Estimates from a network trained on simulations for possibly hypothetical materials

ML-r2SCAN+rVV10 predicts that amorphous Ge11Sb13Te54Se22 (remark: a learned potential made the glass) has a mass density (ρ) of 5.36 g/cm^3.

ML-r2SCAN+rVV10 gives amorphous Ge92N8 oxide (remark: a learned potential made the glass) a mass density (ρ) of 3.63 g/cm^3.

ML-r2SCAN+rVV10 gives amorphous Si12As67S21 (remark: a learned potential made the glass) a mass density (ρ) of 3.82 g/cm^3.

ML-r2SCAN meta-GGA predicts that non-crystalline Ti0.64Zr0.21Co0.15 (remark: a learned potential made the glass) has a mass density (ρ) of 5.64 g/cm^3.

ML-r2SCAN+rVV10 predicts that glassy Ta0.58Hf0.17Ti0.15Te0.1Ox (remark: a learned potential made the glass) has a mass density (ρ) of 7.19 g/cm^3.

ML-r2SCAN+rVV10 predicts that glassy aluminum silicon hafnium oxynitride (Al0.47Si0.29Hf0.24O0.706N0.706) (remark: a learned potential made the glass) has a mass density (ρ) of 5.03 g/cm^3.

ML-r2SCAN+rVV10 predicts that amorphous B46Al34La20 oxide (remark: a learned potential made the glass) has a mass density (ρ) of 3.58 g/cm^3.

ML-r2SCAN+rVV10 gives glassy Sn0.6Zn0.17Ga0.13In0.1Ox (remark: a learned potential made the glass) a mass density (ρ) of 6.38 g/cm^3.

ML-r2SCAN+rVV10 predicts that glassy tin silicon titanium oxide (Si/(Sn+Si+Ti) = 0.12, Ti/(Sn+Si+Ti) = 0.1) (remark: a learned potential made the glass) has a mass density (ρ) of 5.83 g/cm^3.

ML-r2SCAN+rVV10 gives glassy Sr0.54Si0.27Hf0.19Ox (remark: a learned potential made the glass) a mass density (ρ) of 4.91 g/cm^3.

ML-r2SCAN meta-GGA gives amorphous Si23B41Co19Hf17 (remark: a learned potential made the glass) a mass density (ρ) of 8.06 g/cm^3.

ML-r2SCAN+rVV10 gives glassy silicon calcium oxynitride (Si0.95Ca0.05O1.254N0.464) (remark: a learned potential made the glass) a mass density (ρ) of 2.52 g/cm^3.

ML-r2SCAN+rVV10 predicts that amorphous Zn79In11Al10 oxide (remark: a learned potential made the glass) has a mass density (ρ) of 5.46 g/cm^3.

ML-r2SCAN+rVV10 predicts that amorphous As14Sn77Te9 (remark: a learned potential made the glass) has a mass density (ρ) of 5.94 g/cm^3.

ML-r2SCAN+rVV10 predicts that glassy Ga-In-O (cation ratio Ga:In = 97:3) (remark: a learned potential made the glass) has a mass density (ρ) of 5.31 g/cm^3.

ML-r2SCAN+rVV10 predicts that glassy Ba0.62Si0.38Ox (remark: a learned potential made the glass) has a mass density (ρ) of 4.69 g/cm^3.